Estimated by a model fitted to DFT

Calculations on Ir₃Ge₇(110) grown on body-centered cubic W(110) with estimated r2SCAN+rVV10 yield an interface separation energy of 3.89 J/m2.
Calculations on SrGa₄(101) grown on TiB₂(0001) with estimated r2SCAN+rVV10 yield an interface separation energy of 3.87 J/m2.
With estimated r2SCAN+rVV10, we obtain for BaBr₂(001) grown on SiC₂N₄(111) an interface separation energy of 0.74 J/m2.
With estimated r2SCAN+rVV10, we obtain for Fd-3m NdPt2(110) on Pm-3m HfRu(110) an interface separation energy of 3.65 J/m2.
With estimated r2SCAN+rVV10, we obtain for Pt(001) on SrF2(110) (fluorite structure) (remark: this method failed a lab check: a work of adhesion's change between two substrates) a work of interfacial separation per unit area of 0.61 J/m2.
With estimated r2SCAN+rVV10, we obtain for Cr₂AlC(101̄0) grown on LaPd₃(110) an interface separation energy of 2.73 J/m2.
With estimated r2SCAN+rVV10, we obtain for LaRh(010) grown on Nb₃Pt(100) an interface separation energy of 2.9 J/m2.
Calculations on Pm-3m LaB6(111) on Fd-3m LaNi2(110) with estimated r2SCAN+rVV10 yield an interface separation energy of 2.42 J/m2.
Calculations on MnPt(110) grown on MoC(112̄0) with estimated r2SCAN+rVV10 yield an interface separation energy of 3.65 J/m2.
With estimated r2SCAN+rVV10, we obtain for Zr₅Al₃C(101̄0) grown on LaMg(110) an interface separation energy of 2.32 J/m2.
Calculations on AcH₂(110) grown on SrCuAs(101̄0) with estimated r2SCAN+rVV10 (remark: this method failed a lab check: work of separation) yield an interface separation energy of 1.26 J/m2.
With estimated r2SCAN+rVV10, we obtain for PtIn₂(111) grown on FeRh(100) an interface separation energy of 2.61 J/m2.